Surrogate-model predictions

* NaCl(100)/LaCuOSe(102): estimated r²SCAN+rVV10 work per unit area to separate the interface into two free surfaces 0.64 J/m²
* CrB$_{4}$(001)/Ca$_{2}$Ge(001): estimated r²SCAN+rVV10 (remark: this method failed a lab check: work of separation) work per unit area to separate the interface into two free surfaces 1.98 J/m²
* Ta$_{5}$B$_{6}$(010)/PrH$_{2}$(111): estimated r²SCAN+rVV10 work per unit area to separate the interface into two free surfaces 2.98 J/m²
* Fm-3m Ag(100) on F-43m SiC(100): estimated r²SCAN+rVV10 (remark: this method failed a lab check: work of separation) work per unit area to separate the interface into two free surfaces 2.83 J/m²
* CuTe(001)/Y$_{3}$TaO$_{7}$(110): estimated r²SCAN+rVV10 (remark: this method failed a lab check: work of separation) work per unit area to separate the interface into two free surfaces 0.36 J/m²
* Hf$_{3}$Ge$_{2}$(110)/MoN(11-20): estimated r²SCAN+rVV10 work per unit area to separate the interface into two free surfaces 3.99 J/m²
* Fm-3m Ni(111) on Pm-3m LaPb3(110): estimated r²SCAN+rVV10 work per unit area to separate the interface into two free surfaces 2.37 J/m²
* Cmcm LaRh(001) on P63/mmc NiSb(10-11): estimated r²SCAN+rVV10 work per unit area to separate the interface into two free surfaces 2.41 J/m²
* InBr(010)/ZnF$_{2}$(100): estimated r²SCAN+rVV10 work per unit area to separate the interface into two free surfaces 0.41 J/m²
* LaMg$_{3}$(111)/Ta$_{2}$Te$_{3}$(20-1): estimated r²SCAN+rVV10 work per unit area to separate the interface into two free surfaces 1.26 J/m²
* P-6m2 MoC(11-20) on P63/mmc K3As(0001): estimated r²SCAN+rVV10 (remark: this method failed a lab check: work of separation) work per unit area to separate the interface into two free surfaces 1.3 J/m²
* BaBiO$_{3}$(111)/AlSb(110): estimated r²SCAN+rVV10 work per unit area to separate the interface into two free surfaces 2.35 J/m²